Wherever a method is named below, the value is a machine-learned estimate of what it would give, not a calculation or measurement. Some random noise has been added.

With the surrogate HSE06 functional, the neutral-pair binding energy (positive when the pair is more stable than its separate neutral parts) for an empty In lattice site as a nearest neighbour of the Fe_In substitutional defect in In2O3 works out to about 1.0 eV.
Estimated pair stabilization energy (energy saved by combining two neutral defects into a neutral complex) for a complex of Te occupying one Se site and an empty W lattice site at nearest-neighbour separation in monolayer WSe2 (surrogate HSE06): 1.13 eV.
Going by surrogate r2SCAN, the relaxed separation work (lower of the values for leaving the impurity on the film or on the substrate) for the Ag(111)/VSi2(11-21) (C40 structure) interface after the addition of S at a dose of 1.1e15 cm^-2 (remark: not checked against measurements) should be 0.6 J/m2.
The short answer is that the surrogate r2SCAN+rVV10 relaxed work of separation (impurity left on the energetically preferred surface) for the interface between V(110) and TeO2(101) (paratellurite structure) containing 8.1e14 atoms/cm² of Cl (remark: this method failed a lab check: a work of adhesion's change between two substrates) is 1.78 J/m2.
In the surrogate HSE06 description of Br occupying one Si site in the first coordination shell of substitutional Na on the Ge site in SiGe, ordered as zinc blende (the real alloy is random), the binding energy (energy released when two neutral defects form a neutral pair) is about 3.4 eV.
The value we adopt for the surrogate HSE06 binding energy of vanadium substituting for Ge in the first coordination shell of a single vacancy in germanium (remark: all defects neutral) is 2.1 eV.
The table lists the surrogate HSE06 binding energy (separated minus paired, all defects neutral) for the 1NN complex of Co occupying one Si site with Cu at an interstitial site in SiGe as about 1.83 eV.
Using surrogate HSE06, we find that the pair binding energy (neutral charge states, negative if unbound) for the product of Pt at an interstitial site falling into the O vacancy in hafnon, HfSiO4 is 5.46 eV.
With the surrogate r2SCAN functional, the dopant segregation energy (best interface site relative to the semiconductor interior, negative if the interface is preferred) for the B_i defect at the junction of Hf5Si3 and Si(111) (remark: an idealized interface) works out to -2.63 eV.
For reference, the surrogate r2SCAN solute segregation energy (energy with the dopant at its preferred interface site less that with it in the semiconductor) for an interstitial vanadium atom located at the Ge(001)/CaSi boundary (remark: an idealized interface) is -2.60 eV.
Checked the surrogate r2SCAN relaxed work of separation (cost per unit area of detaching the film, with the impurity on the more favourable face) for Cu(111)/Ru-ended caesium chloride-type RuSi(111) with O at an areal density of 8.8 nm^-2 between film and substrate (remark: not checked against measurements) and got 1.5 J/m².
Applied to one Li atom in an interstitial position at the boundary between Si(001) and a film of Mo2B (remark: an idealized interface), surrogate r2SCAN gives the segregation energy per atom (most stable interface position minus a position inside the semiconductor) as -0.2 eV.
For an interface between VIr and Si(111) containing substitutional Al (remark: an idealized interface), the minimum segregation energy (interface minus semiconductor interior, at the most favourable site) expected from surrogate r2SCAN is -1.66 eV.
The binding energy for the vanadium-on-B substitution with one S atom in an interstitial position as its nearest neighbour in bulk hexagonal BN (remark: all defects neutral), according to surrogate HSE06, is 4.96 eV.
The table lists the surrogate HSE06 pair dissociation energy (energy needed to split the neutral pair into isolated neutral defects) for Zn on the Si sublattice in the first coordination shell of Sc on a host lattice site in silicon as about 1.89 eV.
Surrogate HSE06 | the Ca_Al substitutional defect immediately neighbouring substitutional Bi on the As site in zinc-blende AlAs (remark: all defects neutral) | pair binding energy | 0.2 eV
The surrogate r2SCAN result for the segregation energy of an extra Cl atom between lattice sites at the boundary between Si(110) and a film of Ga (α-gallium) (remark: an idealized interface) is about -2.7 eV.
